Ga0.875In0.125Sb/In0.125Al0.8125Ga0.0625As grown on GaAs(001) by ML-HSE06 + spin-orbit coupling (remark: this method failed a lab check) -> ΔEc (second layer relative to the first layer) 0.11 eV
In0.1875Ga0.8125As0.375P0.625/GaAs0.125P0.5625Sb0.3125 on GaAs(110) by ML-HSE06 + spin-orbit coupling (remark: this method failed a lab check) -> ΔEc (second layer relative to the first layer) 0.20 eV
In0.0625Ga0.9375As0.1875P0.8125/GaAs on GaP(001) by ML-HSE06 + spin-orbit coupling (remark: this method failed a lab check) -> ΔEc (second layer relative to the first layer) -0.08 eV
In0.5625Al0.125Ga0.3125As/Hg0.25Zn0.25Cd0.0625Mg0.4375Se grown on InP(001) by ML-HSE06 + spin-orbit coupling (remark: this method failed a lab check) -> ΔEc (second layer relative to the first layer) 0.15 eV
In0.875Ga0.125P/In0.5625Ga0.4375P on Al0.5Ga0.5P(001) by ML-HSE06 + spin-orbit coupling (remark: this method failed a lab check) -> ΔEc (second layer relative to the first layer) 0.25 eV
In0.4375Ga0.5625P0.875Sb0.125/AlSb grown on InAs(001) by ML-HSE06 + spin-orbit coupling (remark: this method failed a lab check) -> ΔEc (second layer relative to the first layer) 0.93 eV
GaSb/MgSe grown on InP(001) by ML-HSE06 + spin-orbit coupling (remark: this method failed a lab check) -> ΔEc (second layer relative to the first layer) 0.08 eV
In0.4375Ga0.5625As/In0.4375Ga0.5625P on InP(110) by ML-HSE06 + spin-orbit coupling (remark: this method failed a lab check) -> ΔEc (second layer relative to the first layer) 0.29 eV
InP0.9375As0.0625/In0.75Al0.25As0.9375P0.0625 grown on GaAs(001) by ML-HSE06 + spin-orbit coupling (remark: this method failed a lab check) -> ΔEc (second layer relative to the first layer) -0.02 eV
In0.375Al0.125Ga0.5As0.9375Sb0.0625/Al0.4375In0.5625P grown on In0.125Ga0.875P(110) by ML-HSE06 + spin-orbit coupling (remark: this method failed a lab check) -> ΔEc (second layer relative to the first layer) 0.14 eV
Ga0.5In0.5Sb/In0.5625Al0.4375As0.5625Sb0.4375 grown on GaSb(001) by ML-HSE06 + spin-orbit coupling (remark: this method failed a lab check) -> ΔEc (second layer relative to the first layer) -0.05 eV
Al0.875Ga0.125As0.0625Sb0.9375/InAs grown on GaSb(001) by ML-HSE06 + spin-orbit coupling (remark: this method failed a lab check) -> ΔEc (second layer relative to the first layer) -1.40 eV